Source of all values: a machine-learned model estimating the named method's output, not calculations or measurements. Some random noise has been added.

According to ML-r²SCAN, the segregation energy (dopant energy at the best interface site minus that inside the semiconductor) for substitutional P located at the Si (111)/YS boundary (remark: an idealized interface) equals -1.3 eV.
The ML-r²SCAN energy of segregation (dopant at the optimal interface site minus dopant in the semiconductor) for Zr at an interstitial site located at the SiGe (110)/Hf$_4$CuSi$_4$ boundary (remark: an idealized interface) is -3.5 eV.
Applied to Rh on SiGe (001) with an extra Mn atom between lattice sites at the interface (remark: an idealized interface), ML-r²SCAN gives the interface segregation energy (lowest-energy interface site minus semiconductor bulk site) as about -1.7 eV.
At the ML-r²SCAN level, the solute segregation energy (energy with the dopant at its preferred interface site less that with it in the semiconductor) for interstitial S at the buried interface of Tl (hcp)-covered Ge (001) (remark: an idealized interface) is about -2.4 eV.
Within ML-r²SCAN, the interfacial segregation energy (energy at the preferred interface site, taking the semiconductor interior as zero) for the CaGe (CrB type)/Ge (110) interface with a single Se atom replacing Ge (remark: an idealized interface) comes to -2.2 eV.
The ML-r²SCAN prediction for the segregation energy per dopant atom of a single Cr interstitial at the Ge (111) face beneath a layer of Nb$_3$Au$_2$ (remark: an idealized interface) is -2.7 eV.
The short answer is that the ML-r²SCAN dopant segregation energy (positive if the dopant prefers the semiconductor interior to every interface site) for an interstitial Ag atom at the buried interface of Hf$_4$CuSi$_4$-covered Si (001) (remark: an idealized interface) is -2.7 eV.
Estimated best-site segregation energy for an extra Ti atom between lattice sites located at the Ge (001)/Nb (bcc) boundary (remark: an idealized interface) (ML-r²SCAN): -2.5 eV.
Note on P occupying one Ge site placed at the alpha-FeSi$_2$-on-Ge (001) interface (remark: an idealized interface): best-site segregation energy (interface minus semiconductor interior) with ML-r²SCAN is about -1.5 eV.
The ML-r²SCAN functional places the interface segregation energy (referenced to the dopant inside the semiconductor, negative if the best interface site attracts it) for Bi on Si (001) with the Ge-on-Si substitution at the interface (remark: an idealized interface) at -0.09 eV.
ML-r²SCAN predicts the segregation energy (negative when the best interface site is more stable than a site inside the semiconductor) for an interface between ScGa$_2$ (relaxed from COD 1523235) and Si (001) containing substitutional Se on the Si site (remark: an idealized interface) to be -2.1 eV.
Our ML-r²SCAN estimate of the interface segregation energy (referenced to the dopant inside the semiconductor, negative if the best interface site attracts it) for substitutional Sn on the Si site at the a-Al$_2$Mg$_2$O$_5$/Si (001) interface (remark: an idealized interface; a learned potential made the glass) is about -0.2 eV.
This section concerns the N_i defect at the interface of Ge (001) with an overlayer of a-Lu$_2$O$_3$ (remark: an idealized interface; a learned potential made the glass), whose interface segregation energy (referenced to the dopant inside the semiconductor, negative if the best interface site attracts it) in ML-r²SCAN is -1.8 eV.
The ML-r²SCAN functional places the segregation energy per dopant atom for the Rh/Ge (110) heterointerface hosting Mo at an interstitial site (remark: an idealized interface) at -2.3 eV.
We consider a single Pd interstitial located at the Si (111)/LaSe (relaxed from COD 1539378) boundary (remark: an idealized interface), for which the ML-r²SCAN energy of segregation (dopant at the optimal interface site minus dopant in the semiconductor) is about -1.42 eV.
